Surrogate-model predictions for real and hypothetical materials (not simulated directly):

We ran ML-DFT-r2SCAN on amorphous Hf59Al35Ta6 oxide (remark: a learned potential made the glass) and found that its low-frequency dielectric constant is 15.8.
When amorphous As46Zn27W27 oxide is calculated with ML-DFT-r2SCAN (remark: a learned potential made the glass), the low-frequency dielectric constant is 9.6.
We ran ML-DFT-r2SCAN on a-Si₄₆N₂₁H₁₄C₁₉ (2.000 g/cc) (remark: a learned potential made the glass) and found that its low-frequency dielectric constant is 7.9.
When amorphous 44SiO₂–19B₂O₃–36.9PbO (mol%) is calculated with ML-DFT-r2SCAN (remark: a learned potential made the glass), the low-frequency dielectric constant is 8.8.
When amorphous 71BaO–29La₂O₃ (mol%) is calculated with ML-DFT-r2SCAN (remark: a learned potential made the glass), the low-frequency dielectric constant is 20.1.
We ran ML-DFT-r2SCAN on a-Si₀.₆₆Zr₀.₁₉Hf₀.₁₅O₀.₂₈₆N₁.₁₄₃ (remark: a learned potential made the glass) and found that its low-frequency dielectric constant is 13.7.
When amorphous Sr50Al31B10P9 oxide is calculated with ML-DFT-r2SCAN (remark: a learned potential made the glass), the low-frequency dielectric constant is 10.0.
When amorphous Ga36In30Zn24Ge10 oxide is calculated with ML-DFT-r2SCAN (remark: a learned potential made the glass), the low-frequency dielectric constant is 13.0.
We ran ML-DFT-r2SCAN on amorphous 32.4In₂O₃–64.9SnO₂–2.7Ga₂O₃ (mol%) (remark: a learned potential made the glass) and found that its low-frequency dielectric constant is 15.3.
We ran ML-DFT-r2SCAN on amorphous 47.1In₂O₃–27.9SiO₂–25SnO₂ (mol%) (remark: a learned potential made the glass) and found that its low-frequency dielectric constant is 13.5.
We ran ML-DFT-r2SCAN on amorphous 46P₂O₅–54SnO₂ (mol%) (remark: a learned potential made the glass) and found that its low-frequency dielectric constant is 7.45.
We ran ML-DFT-r2SCAN on amorphous 86La₂O₃–14Y₂O₃ (mol%) (remark: a learned potential made the glass) and found that its low-frequency dielectric constant is 25.3.
We ran ML-DFT-r2SCAN on a-Si₀.₇₃Sc₀.₁₇Al₀.₁O₁.₂₄₃N₀.₄₁₄ (remark: a learned potential made the glass) and found that its low-frequency dielectric constant is 7.35.
We ran ML-DFT-r2SCAN on amorphous 75Ta₂O₅–16Ga₂O₃–9Al₂O₃ (mol%) (remark: a learned potential made the glass) and found that its low-frequency dielectric constant is 15.4.
When amorphous Al41Hf32Ta27 oxide is calculated with ML-DFT-r2SCAN (remark: a learned potential made the glass), the low-frequency dielectric constant is 14.5.
We ran ML-DFT-r2SCAN on amorphous 45.8SnO₂–33.7ZnO–10.2K₂O–10.2Ga₂O₃ (mol%) (remark: a learned potential made the glass) and found that its low-frequency dielectric constant is 12.4.
When amorphous 42.1HfO₂–40.9MgO–17Al₂O₃ (mol%) is calculated with ML-DFT-r2SCAN (remark: a learned potential made the glass), the low-frequency dielectric constant is 13.4.
When amorphous 66.7TiO₂–19.8La₂O₃–9.9WO₃–3.7Al₂O₃ (mol%) is calculated with ML-DFT-r2SCAN (remark: a learned potential made the glass), the low-frequency dielectric constant is 24.1.
We ran ML-DFT-r2SCAN on amorphous Si50Zr33In17 oxide (remark: a learned potential made the glass) and found that its low-frequency dielectric constant is 10.0.
When amorphous Te78Sc22 oxide is calculated with ML-DFT-r2SCAN (remark: a learned potential made the glass), the low-frequency dielectric constant is 19.0.
We ran ML-DFT-r2SCAN on amorphous 56.1SiO₂–25.2Li₂O–18.7Al₂O₃ (mol%) (remark: a learned potential made the glass) and found that its low-frequency dielectric constant is 6.25.
When amorphous Si93Ni7 oxynitride with 9% N is calculated with ML-DFT-r2SCAN (remark: a learned potential made the glass), the low-frequency dielectric constant is 4.39.
We ran ML-DFT-r2SCAN on amorphous 39.9Al₂O₃–60.1TiO₂ (mol%) (remark: a learned potential made the glass) and found that its low-frequency dielectric constant is 16.0.
We ran ML-DFT-r2SCAN on amorphous In45Sn30Zn15Al10 oxide (remark: a learned potential made the glass) and found that its low-frequency dielectric constant is 14.9.